R-3m Ge4As2Te7(0001) on F-43m InAs(110); ML-r2SCAN+rVV10 with HSE06 band edges; valence offset (film less substrate) 0.4 eV
arsenic telluride (001)/sodium selenide (111) heterostructure; ML-r2SCAN+rVV10 with HSE06 band edges; valence offset (film less substrate) 0.5 eV
P63mc CdBr2(0001) [4H polytype] on Fd-3m C(110); ML-r2SCAN+rVV10 with HSE06 band edges; valence offset (film less substrate) -1.0 eV
P42/mnm SnO2(100) on F-43m BP(110); ML-r2SCAN+rVV10 with HSE06 band edges; valence offset (film less substrate) -2.8 eV
zinc diselenide (100)/CZTS(001) heterostructure, lattice match 2; ML-r2SCAN+rVV10 with HSE06 band edges; valence offset (film less substrate) 0.0 eV
InGaN$_2$(100) [wurtzite (11-20)]/strontium titanate (110) heterostructure, lattice match 2; ML-r2SCAN+rVV10 with HSE06 band edges; valence offset (film less substrate) 1.6 eV
Fm-3m LiBr(100) on P-4m2 AlInAs2(112) [zincblende (110)]; ML-r2SCAN+rVV10 with HSE06 band edges; valence offset (film less substrate) -2.7 eV
calcium molybdate (001)/Ba$_2$ZrO$_4$(001) heterostructure; ML-r2SCAN+rVV10 with HSE06 band edges; valence offset (film less substrate) -1.8 eV
indium fluoride (01$\bar{1}$2)/ilmenite-type calcium stannate (0001) heterostructure; ML-r2SCAN+rVV10 with HSE06 band edges; valence offset (film less substrate) -5.0 eV
iridium trifluoride (01$\bar{1}$2)/tantalum(V) nitride (001) heterostructure; ML-r2SCAN+rVV10 with HSE06 band edges; valence offset (film less substrate) 0.0 eV
R-3m RbSmO2(0001) on P42/mnm MnO2(110); ML-r2SCAN+rVV10 with HSE06 band edges (remark: 4f levels left out); valence offset (film less substrate) 0.9 eV
PZT 50/50 (110) [perovskite (100)]/copper tungsten sulfide (001) heterostructure; ML-r2SCAN+rVV10 with HSE06 band edges; valence offset (film less substrate) 1.0 eV